Estimated by a model fitted to DFT

{"formula": "cubic NiAl(111)/rhombohedral NaHF₂(011̄2) interface", "xc": "ML-predicted r2SCAN+rVV10", "remark": "this method failed a lab check: work of separation", "work of separation [J/m²]": 0.77}
{"formula": "hexagonal Ti₂AlC(0001)/hexagonal Nb₄AlC₃(0001) interface", "xc": "ML-predicted r2SCAN+rVV10", "work of separation [J/m²]": 4.97}
{"formula": "Pmn21 WTe2(001) on Im-3m Ta(110)", "xc": "ML-predicted r2SCAN+rVV10", "work of separation [J/m²]": 1.68}
{"formula": "cuprite-structured Cu₂O(111) with a Sb(0001) overlayer", "xc": "ML-predicted r2SCAN+rVV10", "remark": "this method failed a lab check: a work of adhesion's change between two substrates", "work of separation [J/m²]": 0.89}
{"formula": "TiO₂(110) [P4₂/mnm]/tetragonal HgCdTe₂(112) [zincblende (110)] interface", "xc": "ML-predicted r2SCAN+rVV10", "work of separation [J/m²]": 0.48}
{"formula": "orthorhombic Nb₃B₄(001)/tetragonal HgCdTe₂(001) [zincblende (100)] interface", "xc": "ML-predicted r2SCAN+rVV10", "remark": "this method failed a lab check: work of separation", "work of separation [J/m²]": 2.2}
{"formula": "Pmmn Ag3Sn(021) on Pm-3m MgPd(110)", "xc": "ML-predicted r2SCAN+rVV10", "work of separation [J/m²]": 1.98}
{"formula": "cubic YRh₂(110)/cubic TiN(100) interface", "xc": "ML-predicted r2SCAN+rVV10", "work of separation [J/m²]": 2.43}
{"formula": "hexagonal LaGa₂(0001)/cubic Th(111) interface", "xc": "ML-predicted r2SCAN+rVV10", "work of separation [J/m²]": 2.7}
{"formula": "hexagonal CdBr₂(0001) [4H polytype]/cubic SrTe(100) interface", "xc": "ML-predicted r2SCAN+rVV10", "work of separation [J/m²]": 0.25}
{"formula": "tungsten carbide-structured MoC(101̄1) with a Ru(0001) overlayer", "xc": "ML-predicted r2SCAN+rVV10", "remark": "this method has passed no lab check, and failed one on pairs that react", "work of separation [J/m²]": 4.66}
{"formula": "Y-terminated aluminium diboride-structured YB₂(112̄1) with a Cu(111) overlayer", "xc": "ML-predicted r2SCAN+rVV10", "remark": "this method has passed no lab check, and failed one on pairs that react", "work of separation [J/m²]": 2.15}
{"formula": "cubic Rh(111)/tetragonal BaTiO₃(210) interface", "xc": "ML-predicted r2SCAN+rVV10", "remark": "this method failed a lab check: work of separation", "work of separation [J/m²]": 1.61}
{"formula": "Rh(001) on MgWO4(−111) (wolframite structure)", "xc": "ML-predicted r2SCAN+rVV10", "remark": "this method failed a lab check: a work of adhesion's change between two substrates", "work of separation [J/m²]": 1.26}
{"formula": "cubic ErMg(111)/cubic Si(100) interface", "xc": "ML-predicted r2SCAN+rVV10", "remark": "this method failed a lab check: work of separation", "work of separation [J/m²]": 3.19}
{"formula": "rhombohedral PdCoO₂(0001)/hexagonal ZrB₂(112̄0) interface", "xc": "ML-predicted r2SCAN+rVV10", "work of separation [J/m²]": 5.32}
{"formula": "tetragonal AgGaSe₂(103)/monoclinic Ga₂O₃(100) interface", "xc": "ML-predicted r2SCAN+rVV10", "work of separation [J/m²]": 0.32}
{"formula": "cubic TiNiSn(110)/cubic LaAlO₃(110) interface", "xc": "ML-predicted r2SCAN+rVV10", "work of separation [J/m²]": 1.96}
{"formula": "rhombohedral MoB2-structured MoB₂(101̄4) with a Cu₃Au(111) overlayer", "xc": "ML-predicted r2SCAN+rVV10", "remark": "this method has passed no lab check, and failed one on pairs that react", "work of separation [J/m²]": 2.89}
{"formula": "monoclinic MoO₂(010)/orthorhombic Ni₂Ge(100) interface", "xc": "ML-predicted r2SCAN+rVV10", "work of separation [J/m²]": 1.06}
{"formula": "Pm-3n W(100) on P4/mmm MnIr(112)", "xc": "ML-predicted r2SCAN+rVV10", "work of separation [J/m²]": 5.1}
{"formula": "cubic Ni(110)/tetragonal W₂B(211) interface", "xc": "ML-predicted r2SCAN+rVV10", "work of separation [J/m²]": 4.78}
{"formula": "P63/mmc Ru(10-11) on I4/mcm CuAl2(110)", "xc": "ML-predicted r2SCAN+rVV10", "work of separation [J/m²]": 5.12}
{"formula": "FeB-structured TiSi(210) with a Sr(001) overlayer", "xc": "ML-predicted r2SCAN+rVV10", "remark": "this method has passed no lab check, and failed one on pairs that react", "work of separation [J/m²]": 1.53}